Approximate values: calculated results with some random noise added.

With exchange and correlation described by approximate r2SCAN+rVV10, the unrelaxed work of separation W_sep for the Ir (110)/ML GeS junction (remark: the sheet didn't stay whole) is 4.07 J/m2.
If you need the VBO (film relative to the substrate) for P63/mmc BN(0001) on F-43m SiGe(110), approximate r2SCAN+rVV10 with HSE06 band edges gives about -2.84 eV.
Density functional theory with approximate HSE06 puts the binding energy E_b (energy cost of separating the pair) for neutral pair from neutral constituents for a nearest-neighbor V_{Al}–Hf_{Al} pair in rhombohedral LaAlO3 (No. 167) at about 4.28 eV.
In this work, the bulk-to-interface segregation energy ΔE_seg (In0.25Ga0.75As bulk reference) for interfacial Ge occupying Ga or In lattice sites in the In0.25Ga0.75As/GaAs(001) heterostructure (1.56×10¹⁴ per cm²) at the approximate r2SCAN level is about 0.1 eV.
Q: What is the approximate r2SCAN binding energy E_b (energy cost of separating the pair) for As_{Si}^{•} + H_{i}^{•} → (As_{Si}-H_{i})^{••} for As on Si's site next to interstitial H in α-quartz SiO2 (P3221) (remark: As_Si–H_i(+2) is lower with its parts further apart)? A: -1.21 eV.
Question: For a vacancy of O next to a vacancy of O in Si2N2O (Cmc21), what is the binding energy E_b (energy cost of separating the pair) for V_{O}′ + V_{O}^{×} → (V_{O}-V_{O})′ in approximate HSE06? Answer: 0.51 eV.
The short answer is that the approximate HSE06 with spin–orbit coupling energy of segregation from the bulk for the Al-doped a-Ti0.50(Si,Ge)0.50/Si0.5Ge0.5 contact stack (wide sample 3, dopant occupying Ge site 17 in the film, next to 5 Ti, 1 Ge and 3 Si) is about -0.5 eV.
Turning to Ca_{i} diffusion in rutile GeO2 (No. 136, 2+ charge state), the approximate r2SCAN upper bound to the energy barrier for migration in three dimensions amounts to 0.9 eV.
For a system consisting of the InAlP (In content 18.75%)/AlPSb (Sb content 12.5%) heterojunction (substrate: GaAs(001)), the approximate HSE06 with spin–orbit coupling VBO (first layer relative to the second layer) is about -0.37 eV.
Using approximate r2SCAN+rVV10 with HSE06 band edges, we find that the VBO (film relative to the substrate) for P-1 HfZrO4(110) [baddeleyite (110)] on P-1 Mg2V2O7(001) is 0.65 eV.
Note on Na_{i} diffusion in rutile TiO2 (No. 136, 1+ charge state): migration energy barrier along the [0 0 1] direction with approximate r2SCAN is 0.14 eV.
In approximate r2SCAN+rVV10 with HSE06 band edges, the CBO (top layer relative to the bottom layer) associated with a vertical Mo0.25W0.75Te2/WSe2 heterostructure of monolayers is about -0.5 eV.
Result for ruthenium containing dissolved palladium at 500 kelvin, approximate r2SCAN level, strongest segregation energy: about -0.81 eV.
This section concerns a nearest-neighbor C_{N}–Al_{Si} pair in β-Si3N4, whose binding energy E_b (energy cost of separating the pair) for Al_{Si}′ + C_{N}^{×} → (Al_{Si}-C_{N})′ in approximate r2SCAN is -0.55 eV.
With the approximate r2SCAN functional, the metastable (3+/2+) level relative to the valence band maximum for a nearest-neighbor N_{O}–F_{O} pair in monoclinic ZrO2 (No. 14) works out to about 0.25 eV.
Within approximate r2SCAN, the binding energy E_b (energy cost of separating the pair) for F_{O}^{•} + V_{O}^{••} → (F_{O}-V_{O})^{•••} for a nearest-neighbor V_{O}–F_{O} pair in wurtzite BeO comes to -1.03 eV.
